TiSi2 on CdZnTe2(110) by ML-DFT (r2SCAN) -> interfacial energy σ 1.17 J/m^2
Zr2Rh/Si (001) stack by ML-DFT (r2SCAN) -> interfacial energy σ -0.59 J/m^2
Gd on F-terminated diamond(001) by ML-DFT (r2SCAN) -> interfacial energy σ -3.84 J/m^2
PtSb on O-terminated diamond(001) by ML-DFT (r2SCAN) -> interfacial energy σ -0.82 J/m^2
Zr5Ge3/AlGaN2 (10-10) stack by ML-DFT (r2SCAN) -> interfacial energy σ 0.75 J/m^2
TiAl/In2AsP (001) stack by ML-DFT (r2SCAN) -> interfacial energy σ 0.10 J/m^2
Be5Au on F-terminated diamond(110) by ML-DFT (r2SCAN) -> interfacial energy σ -3.96 J/m^2
NbO/Si (111) stack by ML-DFT (r2SCAN) -> interfacial energy σ -0.48 J/m^2